Machine-learning estimates, not calculations

Compound; System; Functional; Pair binding energy for B_Hf⁻ + In_Hf⁻ → (B_Hf-In_Hf)²⁻ (> 0 is attractive) [eV]
monoclinic HfO₂; boron–indium defect pair (B_Hf–In_Hf); estimated HSE06; 0.12